Estimated by a model fitted to DFT

According to surrogate r2SCAN+rVV10, the interface between thallium(0001) and tin dioxide (110) (remark: this method failed a lab check: a work of adhesion's change between two substrates) has a separation work of 1.07 J/m2.

According to surrogate r2SCAN+rVV10, α-Ga(100)/hexagonal titanium(10-11) has an ideal work of separation (W_sep) of 3.36 J/m2.

According to surrogate r2SCAN+rVV10, the interface between cerium(111) and tin monoxide (001) (remark: this method failed a lab check: a work of adhesion's change between two substrates) has a separation work of 0.9 J/m2.

At the surrogate r2SCAN+rVV10 level, rhombohedral bismuth(01-12)/tetragonal PdHg(101) shows an ideal work of separation (W_sep) of 1.34 J/m2.